Formula; Theory; Remark; n-type Schottky barrier [eV]
PdTe/AlGaN2(000-1); ML-r2SCAN with HSE06 band edges; this method failed a lab check; 2.89
LaRu2/SiGe(110); ML-r2SCAN with HSE06 band edges; this method failed a lab check; 0.70
Au3Zn/β-Ga2O3(100); ML-r2SCAN with HSE06 band edges; this method failed a lab check; 0.59
Hf5Si3/Si(100), with segregated P; ML-r2SCAN with HSE06 band edges; this method failed a lab check; 0.29
Sc5Si3 on AlN(000-1); ML-r2SCAN with HSE06 band edges; this method failed a lab check; 2.36
LaGa2/GaP(110); ML-r2SCAN with HSE06 band edges; this method failed a lab check; 1.19
NbNi3/Ge(111); ML-r2SCAN with HSE06 band edges; this method failed a lab check; 0.57
ZrNi/ZnO(10-10); ML-r2SCAN with HSE06 band edges; this method failed a lab check; -0.28
NbCrN/InAlAs2(001); ML-r2SCAN with HSE06 band edges; this method failed a lab check; 0.47
Pd2B on Si(001), with segregated Te; ML-r2SCAN with HSE06 band edges; this method failed a lab check; 0.39
ZrPd3/β-Ga2O3(100); ML-r2SCAN with HSE06 band edges; this method failed a lab check; 0.45
YTe/O-terminated diamond(111); ML-r2SCAN with HSE06 band edges; this method failed a lab check; 3.94
SnP3/Ge(111); ML-r2SCAN with HSE06 band edges; this method failed a lab check; 0.42
PtSb/diamond(111); ML-r2SCAN with HSE06 band edges; this method failed a lab check; 4.19
Zr2Si/CdZnTe2(001); ML-r2SCAN with HSE06 band edges; this method failed a lab check; 0.74
Hf3Si2/O-terminated diamond(100); ML-r2SCAN with HSE06 band edges; this method failed a lab check; 2.95